Properties predicted by machine learning for materials that may not exist.

| Formula | Space group | Case | Method | Remark | Result |
|---|---|---|---|---|---|
| a-As₁₈Ge₉Se₇₃ | - | - | ML-r²SCAN with HSE06's shift | a learned potential made the glass; this method failed a lab check | estimated optical gap E_opt from Tauc extrapolation 1.65 eV |
| lithium orthotantalate (Li₃TaO₄) | I-43m, No. 217 | F incorporated on the O sublattice | ML-r²SCAN with HSE06 band edges | further charges may be stable | (0/-) thermodynamic transition level above the valence band edge 5.39 eV |
| YIClF | R3m, No. 160 | - | ML-r²SCAN+rVV10 | - | effective mass of electrons 1.55 m₀ |
| ThRh | Pm-3m, No. 221 | interchange of one Rh atom and one Th atom, charge: 0 | ML-DFT (r2SCAN) | - | ΔE for site exchange of a nearby atom pair 3.60 eV |
| V₃Se₂S₄(01-13) | P3m1, No. 156 | - | ML-r²SCAN+rVV10 | - | surface energy σ 0.67 J/m² |
| Sr₂SnSe₄ | Ama2, No. 40 | - | ML-r²SCAN+rVV10 | - | effective mass of electrons 0.49 m₀ |
| SrAl₂Si₂ | Pnma, No. 62 | - | ML-DFT (r2SCAN) | - | ħω_p 0.96 eV |
| SbPd₂Ga | Cm, No. 8 | - | ML-DFT (r2SCAN) | - | bulk modulus B0 114 GPa |
| AlₓGa₁₋ₓAs (x = 0.25)/InₓAl₁₋ₓAs (x = 0.4375) heterojunction on In₀.₃₇₅Ga₀.₆₂₅As(001) | - | - | ML-HSE06 + spin-orbit coupling | this method failed a lab check | conduction-band edge of In₀.₄₃₇₅Al₀.₅₆₂₅As above that of Al₀.₂₅Ga₀.₇₅As 0.13 eV |
| CuMg₂InS₄ | I-42m, No. 121 | Sn incorporated on the In sublattice | ML-hybrid DFT (HSE06) | further charges may be stable | (0/-) thermodynamic transition level above the valence band edge 2.03 eV |
| Ni₂PtO₄ | Cmmm, No. 65 | - | ML-DFT (r2SCAN) | - | estimated bandgap energy 1.67 eV |
| LiLa₄NiO₈ | Cmmm, No. 65 | W incorporated on the La sublattice | ML-r²SCAN with HSE06 band edges | further charges may be stable | (+/0) thermodynamic transition level above the valence band edge 2.49 eV |
| V₆B₁₄O₂₅NI | R3, No. 146 | - | ML-r²SCAN+U | - | effective mass of electrons 22.5 m₀ |
| Sc₃NbN₄(0001) | R-3m, No. 166 | - | ML-DFT (r2SCAN) | - | surface energy σ 3.15 J/m² |
| Hf3Zr2Rh3 | Immm | - | ML-DFT (r2SCAN) | - | estimated bandgap energy 0.00 eV |
| Ba2BiTlO6 | P21/c | Ba on Tl's site | ML-hybrid DFT (HSE06) | further charges may be stable | (0/-) thermodynamic transition level above the valence band edge 0.42 eV |
| BaIrSb(10-12) | P6₃/mmc, No. 194 | - | ML-DFT (r2SCAN) | - | E_vac − EF 3.21 eV |
| lithium hexafluorobismuthate (LiBiF₆) | R-3, No. 148 | - | ML-DFT (r2SCAN) | - | estimated bandgap energy 3.80 eV |
| strontium titanate/LaAlₓSc₁₋ₓO₃ (x = 0.25) heterojunction on GdScO₃(001) | - | - | an ML model of a dielectric-dependent hybrid + spin-orbit coupling | this method failed a lab check | valence-band edge of SrTiO₃ above that of LaAl₀.₂₅Sc₀.₇₅O₃ 0.30 eV |
| amorphous Si45B41Mg14 oxide | - | - | ML-r²SCAN+rVV10 | a learned potential made the glass | material density 2.18 g/cm3 |
| Sc₆OAs₂ | P-3m1, No. 164 | - | ML-DFT (r2SCAN) | - | shear modulus of elasticity 55 GPa |
| NbV₆W₂ | P-1, No. 2 | - | ML-DFT (r2SCAN) | - | ħω_p 4.69 eV |
| Ga(010) on CaSnO3(001) (orthorhombic perovskite structure) | - | - | ML-r²SCAN+rVV10 with HSE06 band edges | - | Schottky barrier Φn 0.47 eV |
| PtAl2 on F-terminated diamond(110) | - | - | ML-DFT (r2SCAN) | - | interfacial energy per unit area (γ_int) -3.53 J/m² |
| Ni₃SnGe(0001) | P-6m2, No. 187 | - | ML-BEEF-vdW, on RPBE's structures | - | E_ads(O) from BEEF-vdW 0.29 eV |
| CaDyFe₂O₅ | Pmma, No. 51 | - | ML-r²SCAN+U and HSE06 | - | electronic contribution to the dielectric constant 4.76 |
| Y6Rh2Sn | Immm | - | ML-DFT (r2SCAN) | - | estimated bandgap energy 0.00 eV |
| CuGaTeSe | P-3 | Y on Cu's site, in the growth that favours it most | ML-r²SCAN with HSE06 band edges | further charges may be stable | defect formation energy at mid-gap 2.62 eV |
| GaAs₁₋ₓPₓ (x = 0.0625)/ZnSe₁₋ₓTeₓ (x = 0.1875) heterojunction on GaAs(110) | - | - | ML-HSE06 + spin-orbit coupling | this method failed a lab check | valence-band edge of GaAs₀.₉₃₇₅P₀.₀₆₂₅ above that of ZnSe₀.₈₁₂₅Te₀.₁₈₇₅ 0.56 eV |
| nickel(001)/beryllium aluminate (101) (olivine structure) interface | - | - | ML-r²SCAN+rVV10 with HSE06 band edges | - | Schottky barrier Φn 4.55 eV |
| Fe₃Ni₁₃ | Im-3m, No. 229 | - | ML-DFT (r2SCAN) | - | ħω_p 6.18 eV |
| Ca₂LaNbO₆(0001) | R3, No. 146 | - | ML-DFT (r2SCAN) | - | VBM depth below vacuum 4.03 eV |